Estimated by a model fitted to DFT

Formula, Space group, System, Functional, Binding energy with pair and constituents neutral [eV]
h-BN, P63/mmc, Al on B's site next to Y on B's site, ML-predicted HSE06, 0.28